Surrogate-model predictions

compound & method & work of separation [J/m²] \\
\hline
face-centered cubic Ag(100)/cubic Fe(111) & estimated r²SCAN+rVV10 & 2.38 \\